Estimates, from a fitted model

compound | ML-estimated electrical resistivity [μΩ cm]
Fe0.85Ni0.15Pd3 is 17.5
LuCrAsO is 1157
cubic GdSiPt (space group F-43m) is 111
V2SiC is 33.6
Sn3Ir is 94
TmZnSi is 67
MnSn is 130
Ce2Eu is 121
SrV0.9Mo0.1O3 is 102
Sc2TiMo2 is 46.3
In10Mn3 is 67
CaSiCu is 30.0
Mn2Ga2C is 103
IrHg3 is 63
In2V is 78
CeCu3Si is 56
Co85Si15 is 28.4
YCo2Sb2 is 73
RbBa3O is 113
ErGeCl (space group P63mc) is 82
CeInNd is 181
V5Se4 is 282
BaCo2Ga9 is 26.1
Ho8Cr2Te is 218